1. Na2CaMg(PO4)2 (P21/c, no. 14): ML-DFT (r2SCAN) energy separation to the next conduction band 1.0 eV
2. Cs2Sc2ZrS6 (C2/m, no. 12): ML-r²SCAN+rVV10 energy separation to the next conduction band 0.3 eV
3. LiSnSbTe3 (P3m1): ML-r²SCAN+rVV10 energy separation to the next conduction band 0.4 eV
4. Rb2HfAs2 (Ibam, no. 72): ML-r²SCAN+rVV10 energy separation to the next conduction band 0.2 eV
5. Tm3Ga5O12 garnet: ML-DFT (r2SCAN) energy separation to the next conduction band 1.4 eV
6. Ca2Y10Be3Se20 (P-1, no. 2): ML-r²SCAN+rVV10 energy separation to the next conduction band 0.1 eV
7. S12H17ClFNO (P21): ML-r²SCAN+rVV10 energy separation to the next conduction band 0.0 eV
8. Li2B2Se3O10 (Pnma): ML-DFT (r2SCAN) energy separation to the next conduction band 0.0 eV
9. La2Mg3Ti3Fe4O18 (P21/c): ML-DFT (r2SCAN) energy separation to the next conduction band 0.0 eV
10. NaZr3Bi2As3O18 (Fmm2): ML-DFT (r2SCAN) energy separation to the next conduction band 0.5 eV
11. MgSe (magnesium selenide) (C2, no. 5): ML-r²SCAN+rVV10 energy separation to the next conduction band 1.4 eV
12. C3H8ClNO2 (P21/c, no. 14): ML-r²SCAN+rVV10 energy separation to the next conduction band 0.0 eV